# Values estimated by a neural network for real and hypothetical materials (not simulated directly)

Crystal, Functional, Remark, Work of separation [J/m²]
FeP₂(101) on top of Bi(0001), ML-r2SCAN+rVV10, this method failed a lab check, 1.1
GaAs(110) on top of YScO₃(100), ML-r2SCAN+rVV10, this method failed a lab check, 1.3
Fm-3m Pt(111) on Pnma BaCu2S2(101), ML-r2SCAN+rVV10, this method failed a lab check, 2.0
P63mc CdBr2(0001) [4H polytype] on P-3m1 SrMg2Sb2(0001), ML-r2SCAN+rVV10, this method failed a lab check, 0.2